Surrogate-model predictions

With ML-estimated HSE06, we obtain for In on Hf's site next to interstitial vanadium (V, which isn't a vacancy) in monoclinic HfO2 (P21/c) (remark: shallow levels aren't counted) a (+1/0) defect level above the top of the valence band of 3.56 eV.

Calculations on a complex of magnesium in place of one silicon atom and silicon at a carbon site in 4H-SiC with ML-predicted HSE06 yield a reaction energy gain for Mg_Si(+1) + Si_C(+1) + h⁺ → Mg_Si–Si_C(+3) of 2.82 eV.

With ML-HSE06, we obtain for the F_O-Co_i pair in α-Al2O3 (R-3c) an energy released by the reaction F_O(+1) + Co_i(+3) → F_O–Co_i(+4) of -1.12 eV.

Calculations on the Ge_Zr substitutional defect paired with P substituting for Zr at nearest-neighbour distance in monoclinic ZrO2 with ML-estimated HSE06 yield a pair binding energy (Ge_Zr(-2) + P_Zr(-3) → Ge_Zr–P_Zr(-5)) of -0.34 eV.